Surrogate-model predictions for possibly hypothetical materials (not simulated directly)

TlF3 (space group Pnma) by ML-r²SCAN shifted to the HSE06 gap -> refractive index at 589 nm for light polarized along c 1.83
monoclinic CsRb$_{2}$Y$_{2}$Cl$_{9}$ (space group No. 12) by ML-r²SCAN and r²SCAN+rVV10 -> electronic polarizability 36.6 Å³ per formula unit
tetragonal CaZn$_{4}$Ge$_{3}$ (space group No. 123) by ML-r2SCAN -> ω$_{p}$,max 3.90 eV
tetragonal W$_{17}$O$_{47}$ (space group No. 141) by ML-r2SCAN -> average volume per atom 13.6 Å^3/atom